Estimated by a model fitted to DFT

Formula; Functional; Remark; Interfacial work of separation [J m-2]
film of Cu(111) on AgAlS₂(110); ML-predicted r2SCAN+rVV10; this method failed a lab check: work of separation; 1.28
film of KCl(110) on GaBO₃(101̄1); ML-predicted r2SCAN+rVV10; -; 0.44
film of YB₁₂(111) on Ga(100); ML-predicted r2SCAN+rVV10; -; 2.28
C2/m Al2O3(100) on I-4 InPS4(100); ML-predicted r2SCAN+rVV10; -; 0.24
P4/mbm Nb3B2(100) on Fm-3m VN(100); ML-predicted r2SCAN+rVV10; -; 3.31
film of ScRh₃(110) on PdGa(110); ML-predicted r2SCAN+rVV10; -; 4.07
film of Bi₃Se₄(0001) on ZrSi₂(021); ML-predicted r2SCAN+rVV10; -; 0.95
film of NiGe(101) on Ti₂O(101̄0); ML-predicted r2SCAN+rVV10; -; 4.31